Neural-network predictions for real and hypothetical materials

ML-r2SCAN+rVV10 predicts that amorphous TiO$_2$-ZnO-Ta$_2$O$_5$ (25 mol% ZnO and 4.2 mol% Ta$_2$O$_5$, balance TiO$_2$) (remark: a learned potential made the glass) has a mean cationic coordination number ⟨CN⟩ of 5.4.
ML-r2SCAN+U shifted to the HSE06 gap predicts that CrBa$_2$SbO$_6$ (I4/m, #87) has a birefringence at 589 nm of 0.015.
ML-r2SCAN+U predicts that Ga$_2$Ni$_2$Ge$_2$O$_9$ (P-3c1, #165) has a vibrational Helmholtz energy A$_{vib}$ at 100 K of 73 meV/atom.
ML-r2SCAN predicts that PdV$_7$ (P4/mmm, #123) has a spin polarisation at the Fermi level of -1 %.